Estimates, from a fitted model

For each compound: ML-estimated atomic volume [Å³ per atom]; ML-estimated polycrystalline Young's modulus [GPa]; ML-estimated Debye temperature [kelvin]; ML-estimated formation enthalpy [eV/atom]; ML-estimated bulk modulus [gigapascals]
CuLiTe 19.71 62 244 -0.63 45.6
TaSc3Mg5O12 10.89 220 634 -3.4 159
FeGeP3S11 23.3 35 252 -0.38 22.9
CdCsI3 (Pna21) 42.9 16 104 -1.2 12.6
Au3TbCs7O8 25.1 35 160 -1.5 31.9
BaNO3F 14.87 38 254 -1.8 37.1
Bi3Ag10AsSe6S6 23.1 33 155 -0.21 41.8
CaH16Cd2O8Cl6 12.41 28 276 -1.2 24.3
LiSbH2OF6 11.41 35 292 -2.2 22.3
Pb0.88Sn0.12Se 28.6 68 173 -0.49 52
Rb2PH5S6 21.1 14 185 -0.60 11.1
AlFeDy3S7 20.3 90 294 -1.8 72
K3YP2O8 (P21) 14.77 70 410 -2.9 51
KAlBP2HO9 11.13 100 560 -2.6 56
RhNbAs 15.14 190 310 -0.67 195
Au6Cs4O5 25.8 25 117 -0.79 26.7